Estimates, from a fitted model

Each compound, then its ML-estimated bandgap [electron-volts]
In0.12Sm1.88S3: 2.46
EuZn1.2Mg0.8Sb2: 0.52
Pb0.71Ge0.29Se: 0.34
Sc0.12Nd1.88Se3: 1.65
Cs2SeBr4F2: 2.48
TbVS4: 1.49
ZrTl2Cl6: 4.17
Rb2Nd2Ti3O10: 3.39
ZnSe0.95Te0.05: 2.54
Mg0.1Ga1.9O3: 5.08
Cs2Sn3Sb1.25Y0.75S10: 2.21
Ag2GaAlS4: 3.00
orthorhombic TlHg3As2Br3 (Pbcm): 1.75
Zn1.95Cd0.05Mo3O8: 1.76
Al0.8Ga0.2Sb: 1.42
K2MgNb2W2O13: 3.42
Sb2S1.74Se1.26: 1.41
SrSe0.75Te0.25 (Fm-3m): 3.67
NiAl0.45Ga0.55Te2: 0.78
RbYb(PS3)2: 1.93
Ti3BrO4: 0.93
Sn3Os2: 0.08
Tb2CoTiO6: 1.86
TbSeBr: 2.79